Estimates, from a fitted model

Columns: ML-estimated fundamental gap [eV]; ML-estimated melting temperature [K]
CsPrHgTe3, 1.7 1174
Sr₀.₄₆Zn₀.₅₄WO₄, 4.0 1447
BiSe₀.₇Te₀.₃Br, 1.0 772
AgIn₂PSe₂, 1.2 1162
PbIn₂MnO₅, 1.9 1566
RuCd₂S₄, 1.0 1194
Na0.8Li0.2InI4O12, 4.2 785
RbAl2GeS2, 1.7 1156